Q: What does ML-r2SCAN give for trigonal KBaCeSbO$_6$ (P$\bar{3}$)?
A: The average lattice thermal conductivity κ$_L$ at 300 K without isotope scattering (Boltzmann transport equation, r2SCAN) is 2.43 W/(m·K).

Q: What does ML-r2SCAN give for Ge3N4 (Fddd) (at 300 K)?
A: The lattice thermal conductivity without isotope scattering is 35 W/(m·K).

Task: estimate the ML-r2SCAN+U result for rhombohedral Bi$_2$MgGeO$_6$ (R3) (300 K).
Answer: lattice thermal conductivity without isotope scattering 3.5 W/(m·K)

Q: What does ML-r2SCAN give for monoclinic Ca$_8$ZrI$_2$N$_8$ (C2/c)?
A: The average lattice thermal conductivity κ$_L$ at 300 K without isotope scattering (Boltzmann transport equation, r2SCAN) is 2.67 W/(m·K).

Q: What does ML-r2SCAN give for Ca3BaS4 (P63mc)?
A: The average lattice thermal conductivity κ$_L$ at 300 K without isotope scattering (Boltzmann transport equation, r2SCAN) is 3.9 W/(m·K).

Q: What does ML-r2SCAN give for triclinic Rb$_2$LiGaGe$_3$S$_9$ (P$\bar{1}$)?
A: The average lattice thermal conductivity κ$_L$ at 300 K without isotope scattering (Boltzmann transport equation, r2SCAN) is 0.61 W/(m·K).

Task: estimate the ML-r2SCAN result for Mg3Si3Sb4P24 (P42/n) (at 300 K).
Answer: lattice thermal conductivity without isotope scattering 3.17 W/(m·K)

Task: estimate the ML-r2SCAN result for triclinic Cs$_2$Th$_3$MgSi$_7$Te$_8$S$_{12}$ (P$\bar{1}$) (300 K).
Answer: lattice thermal conductivity without isotope scattering 0.50 W/(m·K)